Crystal; Symmetry; Case; Theory; Remark; E_form at the VBM (q = +2) [eV]
C₉H₉NO₅S; P1̄; oxygen vacancy (V_O), in the growth that favours it most; ML-r²SCAN with HSE06 band edges; further charges may be stable; 0.7
Mo₂Ag₃CuO₁₂; P1̄; molybdenum vacancy (V_Mo), in the growth that favours it most; ML-r²SCAN with HSE06 band edges; further charges may be stable; 4.4
Cd₂BaSi₂O₇; Cmcm; silicon vacancy (V_Si), in the growth that favours it most; ML-r²SCAN with HSE06 band edges; further charges may be stable; 2.3
aluminium nitride (AlN); P6₃mc; substitutional carbon impurity at the nitrogen site (C_N), in the growth that favours it most; ML-r²SCAN with HSE06 band edges; further charges may be stable; 1.3
ordered Cd₀.₅Zn₀.₅S; I4̄2d; zinc vacancy (V_Zn), in the growth that favours it most; ML-r²SCAN+rVV10 with HSE06 band edges; further charges may be stable; 1.2
stannic selenide (SnSe₂); P3̄m1; substitutional copper impurity at the selenium site (Cu_Se), in the growth that favours it most; ML-r²SCAN+rVV10 with HSE06 band edges; further charges may be stable; 0.3
ScMg₂LiSe₄; I4̄2m; antisite lithium on the magnesium sublattice (Li_Mg), in the growth that favours it most; ML-r²SCAN+rVV10 with HSE06 band edges; further charges may be stable; 0.7
Bi₂ZnSe₄; Fd3̄m; selenium vacancy (V_Se), in the growth that favours it most; ML-r²SCAN with HSE06 band edges; further charges may be stable; -0.5
ordered Hg₀.₅Zn₀.₅Se; I4̄2d; antisite selenium on the zinc sublattice (Se_Zn), in the growth that favours it most; ML-r²SCAN+rVV10 with HSE06 band edges; further charges may be stable; 0.8
Mg₂CaAsP; P3m1; substitutional manganese impurity at the arsenic site (Mn_As), in the growth that favours it most; ML-r²SCAN with HSE06 band edges; further charges may be stable; 0.8
SnGe3O8; Immm; O vacancy, in the growth that favours it most; ML-r²SCAN with HSE06 band edges; further charges may be stable; -3.5
K2TiHF7; P21/m; H vacancy, in the growth that favours it most; ML-r²SCAN+rVV10 with HSE06 band edges; further charges may be stable; -0.3
ordered In₀.₇₅Al₀.₂₅P; I4̄2m; antisite phosphorus on the indium sublattice (P_In), in the growth that favours it most; ML-r²SCAN with HSE06 band edges; further charges may be stable; -0.2
Sn₂Zn₂NP₃; C2; phosphorus vacancy (V_P), in the growth that favours it most; ML-r²SCAN with HSE06 band edges; further charges may be stable; 1.2
Mg₂Si₂AsP₃; C2; substitutional vanadium impurity at the magnesium site, in the growth that favours it most; ML-r²SCAN with HSE06 band edges; further charges may be stable; 0.7
Ruddlesden–Popper In₂La₂BaO₇; -; substitutional nitrogen impurity at the oxygen site (N_O), in the growth that favours it most; ML-r²SCAN with HSE06 band edges; further charges may be stable; 0.6
SrCaS2; P4/nmm; Sr vacancy, in the growth that favours it most; ML-r²SCAN+rVV10 with HSE06 band edges; further charges may be stable; 1.8
Pm₂TeS₂; R3̄m; antisite tellurium on the sulfur sublattice (Te_S), in the growth that favours it most; ML-r²SCAN+rVV10 with HSE06 band edges; further charges may be stable; 0.5
Ta₂Pm₄O₁₁; P31c; tantalum vacancy (V_Ta), in the growth that favours it most; ML-r²SCAN with HSE06 band edges; further charges may be stable; 3.3
Ga₂SiO₅; Cmcm; oxygen interstitial (Oᵢ), in the growth that favours it most; ML-r²SCAN with HSE06 band edges; further charges may be stable; 0.9
Cu2SiTeSe2; Imm2; interstitial Se, in the growth that favours it most; ML-r²SCAN+rVV10 with HSE06 band edges; further charges may be stable; 2.9
BiB₂S₄; P4/nnc; boron vacancy (V_B), in the growth that favours it most; ML-r²SCAN+rVV10 with HSE06 band edges; further charges may be stable; 0.9
CdTl₂Cl₈; C2/m; substitutional oxygen impurity at the chlorine site (O_Cl), in the growth that favours it most; ML-r²SCAN+rVV10 with HSE06 band edges; further charges may be stable; 0.7
SrMg2Si3O9; Ama2; interstitial Si, in the growth that favours it most; ML-r²SCAN with HSE06 band edges; further charges may be stable; -3.3